Estimates, from a fitted model

For each compound: ML-estimated band gap energy [electron volts]; ML-estimated formation enthalpy [eV per atom]; ML-estimated Debye temperature [kelvin]; ML-estimated thermal conductivity [W/(m K)]; ML-estimated bulk modulus K [GPa]
rubidium copper bismuth sulfide (Rb₄Cu₉Bi₄S₁₂): 1.23, -0.57, 206, 0.423, 35.8
Pb₀.₅Ge₀.₅Se [Pnma]: 0.87, -0.41, 167, 0.69, 38.2
aluminum gallium oxide (Al₀.₈Ga₁.₂O₃): 5.87, -2.76, 688, 9.8, 209
gadolinium arsenide (GdAs₂): 0.57, -1.07, 277, 2.29, 75
N₂H₈CdCl₄: 4.99, -0.76, 256, 1.04, 18.6
samarium gadolinium cobalt oxide (Sm₀.₉₈Gd₀.₀₂CoO₃): 1.14, -2.61, 480, 4.07, 185
PbI₁.₉₈Cl₀.₀₂: 2.51, -0.61, 98.8, 0.61, 15.0
aluminum nickel selenide (Al₂NiSe₄): 1.32, -0.88, 230, 3.99, 39.3
CdCa₂B₂O₆: 4.99, -2.80, 447, 2.86, 100
Rb₀.₁Cs₁.₉NaBiCl₆: 3.30, -1.78, 171, 0.443, 19.7
Al₂O₂.₂Se₀.₈: 4.24, -2.86, 534, 6.8, 104
MnBaSi₂O₆: 4.53, -3.05, 424, 2.12, 77
gallium aluminum nitride (Ga₀.₂Al₀.₈N): 5.32, -1.47, 846, 27.3, 204
Cs₂S₅Sb₂: 2.28, -0.76, 144, 0.84, 14.6
AuO₂SeS₂Br₅ [P2₁/c]: 1.84, -0.47, 118, 0.71, 10.6
Dy₃Be₀.₄₆Hg₀.₀₄SiS₇: 2.67, -1.84, 306, 1.08, 76